# Surrogate-model predictions for real and hypothetical materials (not calculations)

tetragonal Rh9MoSc2 (P4/mmm, #123) by ML-DFT-r2SCAN => predicted band gap 0.00 eV